These calculated values have been blurred a little, so none is exact

compound & system & functional & association energy for N_O(-1) + v_O(-1) → N_O–v_O(-2) [eV] \\
\hline
monoclinic HfO2 & N_O-V_O pair & approximate HSE06 & -0.17 \\